Task: estimate the ML-DD-RSH-CAM result for tellurium on the aluminum site in monoclinic aluminum telluride (Al₂Te₃) (Cc) (remark: further charges may be stable).
Answer: transition level below conduction band (0/-1) 1.48 eV

Task: estimate the ML-r2SCAN with HSE06 band edges result for S on P's site in TlP (F-43m) (remark: further charges may be stable).
Answer: transition level below conduction band (0/-1) 0.01 eV

Q: What does ML-hybrid DFT (HSE06) give for nitrogen on the oxygen site in orthorhombic Ba₂AsO₃N (Pnma) (remark: further charges may be stable)?
A: The transition level below conduction band (0/-1) is 3.03 eV.

Q: What does ML-hybrid DFT (HSE06) give for Fe on Ga's site in GaAl3Sb4 (P-43m) (remark: further charges may be stable)?
A: The transition level below conduction band (0/-1) is 0.77 eV.

Q: What does ML-r2SCAN with HSE06 band edges give for an oxygen interstitial in orthorhombic Na₂Be₂(SO₄)₃ (Pbcn) (remark: further charges may be stable)?
A: The transition level below conduction band (0/-1) is 4.19 eV.

Q: What does ML-hybrid DFT (HSE06) give for a substitutional oxygen impurity at the nitrogen site in tetragonal calcium magnesium nitride (CaMg₂N₂) (I4/mcm) (remark: further charges may be stable)?
A: The transition level below conduction band (0/-1) is 0.01 eV.

Q: What does ML-r2SCAN with HSE06 band edges give for S on Mg's site in Dy2MgS4 (Pnma) (remark: further charges may be stable; 4f levels left out)?
A: The transition level below conduction band (0/-1) is 1.82 eV.

Q: What does ML-DD-RSH-CAM give for a vacant phosphorus site in cadmium silicon phosphide chalcopyrite (remark: further charges may be stable)?
A: The transition level below conduction band (0/-1) is 0.85 eV.